Output of a DFT surrogate (not simulated directly)

With ML-DFT (r2SCAN), we obtain for Sb2O3 in C2/c a formation enthalpy of -1.39 eV/atom.